Values estimated by a neural network for possibly hypothetical materials:

titanium niobium chromium germanide (Ti2Nb2CrGe6) (Ama2, #40), (010)-oriented surface by ML-PBEsol → electron work function 4.34 eV
zirconium carbide (Zr5C4) (C2/m, #12), carbon vacancy (Vac_C) diffusion, path: the easiest by ML-r²SCAN on a learned potential's paths → Em 3.80 eV
Sr3Sn2 (P43212), Y on Sn's site by ML-HSE06 (remark: further charges may be stable) → transition level ε(0/+1) measured from the VBM 0.31 eV
Y4SiSe3 (I4/mmm, #139), (001)-oriented surface by ML-r²SCAN → γ_surf 0.67 J/m²
CaLaEuMgO5 (C2/c, #15) by ML-r²SCAN → electronic part of the relative permittivity (εel) 4.29
lanthanum rhodium sulfide (La3RhS2) (I4/mmm, #139), (001)-oriented surface by ML-r²SCAN+rVV10 → γ_surf 0.65 J/m²
Cu3TaSe3S (R3m, #160) by ML-HSE06 → estimated bandgap energy 2.52 eV
RaBa(O2)2 (P2_1/m, #11), (011)-oriented surface, from the bulk band edges by ML-r²SCAN → VBM depth below vacuum 3.58 eV
amorphous Si24Ga21Se55 by ML-r²SCAN with HSE06's shift (remark: a learned potential made the glass; this method failed a lab check) → estimated Eg (Tauc) 1.85 eV
zinc-blende cobalt mononitride, Co_N–N_Co double antisite, charge: 0 by ML-r²SCAN → formation energy of a pair of neighbouring anti-site defects 5.30 eV
lanthanum vanadium germanide (La2V2Ge3) (Immm, #71), neutral lanthanum vacancy defect, lanthanum chemical potential at its upper limit by ML-r²SCAN → ΔEf 3.61 eV
yttrium tungsten carbide (Y2WC4) (P-1, #2) by ML-r²SCAN → plasma frequency 2.37 eV
La4Mg2VFeO12 (Pm, #6) by ML-r²SCAN+U → static relative permittivity 35.2
a-Se79Zr21 by ML-r²SCAN+rVV10 (remark: a learned potential made the glass) → Young modulus 23.8 GPa
intermetallic ZnSn2 (Cmcm, #63), (130)-oriented surface by ML-r²SCAN+rVV10 → electron work function 4.23 eV
Zn2Si5N8 (P-42m) by ML-r²SCAN → bulk modulus B 223 GPa